Values estimated by a neural network for real and hypothetical materials

| Formula | Space group | Functional | Formation energy from the elements [eV/atom] |
|---|---|---|---|
| Sc$_{3}$AsTe$_{3}$ | I4$_{1}$32 | ML-HSE06 | -1.45 |
| NiIn2Se4 | P1 | ML-r2SCAN | -0.55 |
| Pd5Cu2Sb | I4/mmm | ML-r2SCAN | -0.26 |
| CaCo4Ir8 | I4/mmm | ML-r2SCAN | -0.04 |
| Ho6SiB2 | Immm | ML-r2SCAN | -0.40 |
| MgIn2SnO6 | P312 | ML-r2SCAN | -2.05 |
| NaAg$_{2}$NdHg$_{2}$S$_{6}$ | P$\bar{3}$ | ML-HSEsol | -0.70 |
| Mg3NbNi4PtRh | I-4m2 | ML-r2SCAN | -0.37 |